Machine-learning estimates, not calculations

We ran ML-estimated HSE06 hybrid DFT on the Sc$_{Hf}$-N$_{i}$ complex in monoclinic hafnium oxide and found that its E$_{bind}$ (neutral defects, energy released on pairing) is 2.57 eV.